# Learned estimates of DFT results for materials that may not exist (not first-principles results)

Ag2Au3Pd (space group P21/m, monoclinic)
functional: ML-DFT-r2SCAN
single-crystal elastic constant C13: 116 GPa

Pd5Sn3 (space group I4/mcm, tetragonal)
functional: ML-DFT-r2SCAN
single-crystal elastic constant C13: 110 GPa

Se8Ta4Ti (space group P63/mmc, hexagonal)
functional: ML-DFT-r2SCAN
single-crystal elastic constant C13: 35 GPa

Pd12Sc3V (space group P4/mmm, tetragonal)
functional: ML-DFT-r2SCAN
single-crystal elastic constant C13: 138 GPa

CCo2Er2P (space group P42/mmc, tetragonal)
functional: ML-DFT-r2SCAN
single-crystal elastic constant C13: 76 GPa

CaCuF8Ni2 (space group Cmmm, orthorhombic)
functional: ML-r²SCAN+U
single-crystal elastic constant C13: 81 GPa

Li8Mn4O11 (space group P1, triclinic)
functional: ML-r²SCAN+U
single-crystal elastic constant C13: 54 GPa

CuO5ThTi (space group P212121, orthorhombic)
functional: ML-r²SCAN and HSE06
single-crystal elastic constant C13: 113 GPa

La3ScSe18Sn3Y6 (space group C2/m, monoclinic)
functional: ML-r²SCAN+rVV10
single-crystal elastic constant C13: 35 GPa

Ba10Eu4S3 (space group P-3m1, trigonal)
functional: ML-r²SCAN+rVV10
single-crystal elastic constant C13: 8 GPa

Al2GdNi (space group Cmcm, orthorhombic)
functional: ML-DFT-r2SCAN
single-crystal elastic constant C13: 71 GPa

Si5Ta3 (space group Cmmm, orthorhombic)
functional: ML-DFT-r2SCAN
single-crystal elastic constant C13: 119 GPa

Hf11Te4C6S3 (space group I4)
functional: ML-DFT-r2SCAN
single-crystal elastic constant C13: 44 GPa

CoPd3Y4 (space group P4/nbm, tetragonal)
functional: ML-DFT-r2SCAN
single-crystal elastic constant C13: 64 GPa

Li3O4Sb (space group P2/c, monoclinic)
functional: ML-DFT-r2SCAN
single-crystal elastic constant C13: 44 GPa

Cs2IrO7Sm2 (space group R-3c, rhombohedral)
functional: ML-DFT-r2SCAN
single-crystal elastic constant C13: 48 GPa

AsIr2Y (space group Cmcm, orthorhombic)
functional: ML-DFT-r2SCAN
single-crystal elastic constant C13: 143 GPa

C12H20N12Li2ZnO18 (space group P-1, triclinic)
functional: ML-r²SCAN+rVV10
single-crystal elastic constant C13: 23 GPa

Sr3Au2Al7 (space group R-3m)
functional: ML-DFT-r2SCAN
single-crystal elastic constant C13: 40 GPa

Bi15K7Lu2O30Sr (space group R32, rhombohedral)
functional: ML-DFT-r2SCAN
single-crystal elastic constant C13: 26 GPa

ScCo5Si2 (space group P4/mmm)
functional: ML-DFT-r2SCAN
single-crystal elastic constant C13: 139 GPa

AgCr3Mn4 (space group R-3m, rhombohedral)
functional: ML-DFT-r2SCAN
single-crystal elastic constant C13: 32 GPa

BaCuO2 (space group Cmmm, orthorhombic)
functional: ML-DFT-r2SCAN
single-crystal elastic constant C13: 50 GPa

HfMgZr6 (space group P4/mmm, tetragonal)
functional: ML-DFT-r2SCAN
single-crystal elastic constant C13: 67 GPa